Estimated by a model fitted to DFT

At the ML-HSE06 level, one In atom in place of a host Zr atom immediately neighbouring Ta on the Hf sublattice in Hf0.5Zr0.5O2 in hafnia's polar orthorhombic form, with Hf and Zr in alternate (001) planes (remark: shallow levels aren't counted) shows a -2/-4 charge-state transition energy above the VBM of 5.24 eV.

According to ML-estimated HSE06, the Sr-on-Mg substitution immediately neighbouring Ti occupying one Mg site in MgO in Fm-3m (remark: shallow levels aren't counted) has a transition level above valence band (+1/0) of 4.9 eV.

According to surrogate HSE06, Hf on Al's site next to Zn on Al's site in θ-Al2O3 (remark: shallow levels aren't counted) has a transition level for -1/-2 relative to the VBM of 6.19 eV.

According to estimated HSE06, the H_i-K_i pair in diamond (remark: shallow levels aren't counted) has a ε(+1/0) − E_V of 2.34 eV.

According to surrogate HSE06, N on O's site next to interstitial Fe in hexagonal La2O3 in P-3m1 (remark: shallow levels aren't counted) has a thermodynamic +1/0 level above the valence band of 3.13 eV.

At the surrogate HSE06 level, substitutional nitrogen on the oxygen sublattice next to titanium in place of one indium atom in bixbyite In2O3 (remark: shallow levels aren't counted) shows a +3/+2 charge-state transition energy above the VBM of 1.17 eV.

According to ML-predicted HSE06, the Al_Si-P_Hf complex in hafnon (HfSiO4) (remark: shallow levels aren't counted) has a ε(+1/0) − E_V of 0.5 eV.

According to ML-HSE06, Ti on Hf's site next to interstitial H in monoclinic HfO2 (remark: shallow levels aren't counted) has a transition level above valence band (0/-2) of 4.39 eV.

At the estimated HSE06 level, a Ga_P substitution next to an oxygen atom at an interstitial site in zinc-blende InP (remark: shallow levels aren't counted) shows a position of the +1/0 level above the VBM of 0.6 eV.

According to estimated HSE06, the first-neighbour pair formed by the In-on-Si substitution and a single Hf atom replacing Si in ZrSiO4 in I41/amd (remark: shallow levels aren't counted) has a E(0/-1) − E_VBM of 0.78 eV.

At the ML-estimated HSE06 level, Be on Ga's site next to Na on Ga's site in β-Ga2O3 (remark: shallow levels aren't counted) shows a location of ε(-1/-2) above the valence band edge of 1.89 eV.

At the estimated HSE06 level, Zr at a La site beside Sc at a La site in rhombohedral LaAlO3 (remark: shallow levels aren't counted) shows a transition level above valence band (+1/0) of 4.79 eV.